# Predictions of a model fitted to DFT for materials that may not exist (not simulated directly)

Ti2B (titanium boride) in I4/mmm, (112) face | ML-DFT (r2SCAN) | surface energy: 2.4 J/m2
P-62m TaN(10-10) on I-42d SiO2(101) | ML-r2SCAN+rVV10 with HSE06 band edges (remark: this method failed a lab check) | electron barrier: 3.0 eV
Hg0.6875Zn0.1875Cd0.125S0.0625Te0.9375/Hg0.5Mg0.5S0.125Se0.125Te0.75 interface on CdTe(001) | ML-HSE06 with spin–orbit coupling (remark: this method failed a lab check) | electron barrier from the first layer into the second: 0.5 eV
IrHf/a-Al2O3 stack | ML-DFT (r2SCAN) (remark: a learned potential made the glass) | unrelaxed work of separation: 3.2 J/m²